Estimates from a network trained on simulations.

ML-r²SCAN run on Na4Hg2Al20O33F2 [R-3m] finished: predicted band gap Eg = 2.77 eV